Formula & Space group & Method & Onset of direct absorption at 1 per μm [eV] \\
\hline
UAs2O8 & Pnma & ML-r2SCAN shifted to the HSE06 gap & 4.65 \\
Br$_{4}$I$_{8}$Pb$_{3}$ & #15 & ML-r2SCAN+rVV10 shifted to the HSE06 gap & 2.15 \\
KAgHfSe3 & P21/m & ML-r2SCAN shifted to the HSE06 gap & 1.85 \\
MnTiF$_{6}$ (manganese(II) hexafluorotitanate) & #2 & ML-r2SCAN+U shifted to the HSE06 gap & 3.61 \\
ZnCrF5 & P212121 & ML-r2SCAN+U shifted to the HSE06 gap & 5.69 \\
Cs2RbLuH6 & Amm2 & ML-r2SCAN shifted to the HSE06 gap & 3.91 \\
Fr2Sr2SbP & P4mm & ML-r2SCAN+rVV10 shifted to the HSE06 gap & 1.93 \\
K$_{2}$NaO$_{12}$Pu$_{3}$ & #12 & ML-r2SCAN shifted to the HSE06 gap & 2.79 \\
Cs$_{2}$H$_{6}$O$_{6}$Pb & #148 & ML-r2SCAN shifted to the HSE06 gap & 4.19 \\
AlBr$_{3}$ (aluminium bromide) & #36 & ML-r2SCAN shifted to the HSE06 gap & 5.22 \\
Br$_{6}$NaNpTl & #163 & ML-r2SCAN+rVV10 shifted to the HSE06 gap & 2.68 \\
CaO$_{5}$PbSn & #15 & ML-r2SCAN shifted to the HSE06 gap & 3.02 \\